# Output of a DFT surrogate for possibly hypothetical materials (not simulated directly)

Ag1 As1 O5 Sn1 in C2/c, H in an interstitial position | ML-HSE06 (remark: further charges may be stable) | donor ionization energy (+/0): 0.00 eV
barium platinate (BaPtO3) in R-3, Al substitutional on Pt | ML-r2SCAN with HSE06 band edges (remark: further charges may be stable) | donor ionization energy (+/0): 2.77 eV
BaMgS2 in Cmcm, F on S's site | ML-HSE06 (remark: further charges may be stable) | donor ionization energy (+/0): 0.08 eV
N12 O1 P6 Zn4 in I-43m, C substitutional on N | ML-r2SCAN with HSE06 band edges (remark: further charges may be stable) | donor ionization energy (+/0): 4.35 eV
Cu2 S2 Se2 Sn1 Zn1 in Fmm2, Sn vacancy | ML-HSE06 (remark: further charges may be stable) | donor ionization energy (+/0): 0.37 eV
Be8 Ca1 Ga1 In1 N8 in P-1, native N interstitial | ML-HSE06 (remark: further charges may be stable) | donor ionization energy (+/0): 2.53 eV
Ag1 Te1 Tl1 in Pnma, La substitutional on Ag | ML-r2SCAN+rVV10 with HSE06 band edges (remark: further charges may be stable) | donor ionization energy (+/0): 0.03 eV
Ag2 Cd1 S3 Se1 Sn1 in Cm, Sm substitutional on Cd | ML-HSE06 (remark: further charges may be stable; 4f levels left out) | donor ionization energy (+/0): 0.02 eV